{"compound": "Bi2TeSe2", "space_group": "#166", "system": "Pt-for-Bi substitution, optimal growth conditions for forming the defect", "method": "ML-r2SCAN+rVV10 with HSE06 band edges", "remark": "further charges may be stable", "defect formation energy with EF halfway between the VBM and CBM [eV]": 1.2}
{"compound": "Sc2S5O13", "space_group": "#2", "system": "O vacancy, optimal growth conditions for forming the defect", "method": "ML-r2SCAN with HSE06 band edges", "remark": "further charges may be stable", "defect formation energy with EF halfway between the VBM and CBM [eV]": 1.8}
{"compound": "yttrium scandium nitride YSc2N3", "space_group": "#164", "system": "interstitial Sc, optimal growth conditions for forming the defect", "method": "ML-r2SCAN with HSE06 band edges", "remark": "further charges may be stable", "defect formation energy with EF halfway between the VBM and CBM [eV]": 3.6}
{"compound": "intermetallic CsRbBi2", "space_group": "#14", "system": "Cs-on-Rb antisite defect, optimal growth conditions for forming the defect", "method": "ML-r2SCAN+rVV10 with HSE06 band edges", "remark": "further charges may be stable", "defect formation energy with EF halfway between the VBM and CBM [eV]": 0.1}
{"compound": "indium gallium nitride InGa3N4", "space_group": "#8", "system": "Mg-for-Ga substitution", "method": "an ML model of the study of a defect (r2SCAN, against HSE06's band edges)", "remark": "further charges may be stable", "formation energy of the defect with the Fermi level at mid-gap, under growth conditions that favour it [eV]": 0.7}
{"compound": "sodium manganese rhodium selenide Na2MnRh2Se6", "space_group": "#12", "system": "Ca-for-Na substitution, optimal growth conditions for forming the defect", "method": "ML-r2SCAN+rVV10 with HSE06 band edges", "remark": "further charges may be stable", "defect formation energy with EF halfway between the VBM and CBM [eV]": 0.4}
{"compound": "barium zinc oxide BaZn3O4", "space_group": "#121", "system": "Y-for-Ba substitution, optimal growth conditions for forming the defect", "method": "ML-r2SCAN with HSE06 band edges", "remark": "further charges may be stable", "defect formation energy with EF halfway between the VBM and CBM [eV]": 0.0}
{"compound": "lead titanium oxide PbTiO3", "space_group": "#87", "system": "Mn-for-Ti substitution", "method": "an ML model of the study of a defect (r2SCAN, against HSE06's band edges)", "remark": "further charges may be stable", "formation energy of the defect with the Fermi level at mid-gap, under growth conditions that favour it [eV]": 0.3}
{"compound": "Mg2Zn4Se3S3", "space_group": "#140", "system": "interstitial S, optimal growth conditions for forming the defect", "method": "ML-r2SCAN+rVV10 with HSE06 band edges", "remark": "further charges may be stable", "defect formation energy with EF halfway between the VBM and CBM [eV]": 1.5}
{"compound": "BeCd2S3", "space_group": "Imm2", "system": "interstitial H, in the growth that favours it most", "method": "ML-r2SCAN with HSE06 band edges", "remark": "further charges may be stable", "defect formation energy with EF halfway between the VBM and CBM [eV]": 1.5}
{"compound": "palladium silicide PdSi64", "space_group": "#215", "system": "H in an interstitial position", "method": "an ML model of the study of a defect (r2SCAN, against HSE06's band edges)", "remark": "further charges may be stable", "formation energy of the defect with the Fermi level at mid-gap, under growth conditions that favour it [eV]": 1.5}
{"compound": "GeO2", "space_group": "#43", "system": "Sb-for-Ge substitution, optimal growth conditions for forming the defect", "method": "ML-r2SCAN+rVV10 with HSE06 band edges", "remark": "further charges may be stable", "defect formation energy with EF halfway between the VBM and CBM [eV]": 0.9}
{"compound": "barium vanadium oxide Ba2V2O7", "space_group": "#12", "system": "Mo-for-vanadium substitution, optimal growth conditions for forming the defect", "method": "ML-r2SCAN with HSE06 band edges", "remark": "further charges may be stable", "defect formation energy with EF halfway between the VBM and CBM [eV]": -0.3}
{"compound": "bismuth oxide Bi2O3", "space_group": "#166", "system": "N-for-O substitution, optimal growth conditions for forming the defect", "method": "ML-r2SCAN+rVV10 with HSE06 band edges", "remark": "further charges may be stable", "defect formation energy with EF halfway between the VBM and CBM [eV]": 2.7}
{"compound": "V4TeSe6SO20", "space_group": "#2", "system": "vanadium vacancy, optimal growth conditions for forming the defect", "method": "ML-r2SCAN with HSE06 band edges", "remark": "further charges may be stable", "defect formation energy with EF halfway between the VBM and CBM [eV]": 2.2}
{"compound": "cadmium selenide CdSe", "space_group": "#186", "system": "Se-on-Cd antisite defect, optimal growth conditions for forming the defect", "method": "ML-r2SCAN+rVV10 with HSE06 band edges", "remark": "further charges may be stable", "defect formation energy with EF halfway between the VBM and CBM [eV]": 1.5}
{"compound": "rubidium tungsten oxide Rb2WO4", "space_group": "#12", "system": "Re-for-W substitution, optimal growth conditions for forming the defect", "method": "ML-r2SCAN with HSE06 band edges", "remark": "further charges may be stable", "defect formation energy with EF halfway between the VBM and CBM [eV]": 0.1}
{"compound": "scandium sulfide Sc2S3", "space_group": "#12", "system": "Sr-for-Sc substitution, optimal growth conditions for forming the defect", "method": "ML-r2SCAN with HSE06 band edges", "remark": "further charges may be stable", "defect formation energy with EF halfway between the VBM and CBM [eV]": 1.3}
{"compound": "GeSi3O8", "space_group": "#154", "system": "N in an interstitial position", "method": "an ML model of the study of a defect (r2SCAN, against HSE06's band edges)", "remark": "further charges may be stable", "formation energy of the defect with the Fermi level at mid-gap, under growth conditions that favour it [eV]": 5.3}
{"compound": "MgZnSi2P4", "space_group": "#82", "system": "La-for-Mg substitution", "method": "an ML model of the study of a defect (r2SCAN, against HSE06's band edges)", "remark": "further charges may be stable", "formation energy of the defect with the Fermi level at mid-gap, under growth conditions that favour it [eV]": 2.1}
{"compound": "Mg3Ca3Sb2N2", "space_group": "#194", "system": "N vacancy, optimal growth conditions for forming the defect", "method": "ML-r2SCAN+rVV10 with HSE06 band edges", "remark": "further charges may be stable", "defect formation energy with EF halfway between the VBM and CBM [eV]": 0.6}
{"compound": "lanthanum indium oxide La3InO6", "space_group": "#36", "system": "H in an interstitial position", "method": "an ML model of the study of a defect (r2SCAN, against HSE06's band edges)", "remark": "further charges may be stable", "formation energy of the defect with the Fermi level at mid-gap, under growth conditions that favour it [eV]": 0.2}
{"compound": "Zn8Se7S", "space_group": "F-43m", "system": "N on S's site, in the growth that favours it most", "method": "ML-r2SCAN with HSE06 band edges", "remark": "further charges may be stable", "defect formation energy with EF halfway between the VBM and CBM [eV]": 1.6}
{"compound": "Ag2VO2(AsO4)", "space_group": "#2", "system": "Ni-for-vanadium substitution, optimal growth conditions for forming the defect", "method": "ML-r2SCAN with HSE06 band edges", "remark": "further charges may be stable", "defect formation energy with EF halfway between the VBM and CBM [eV]": 3.1}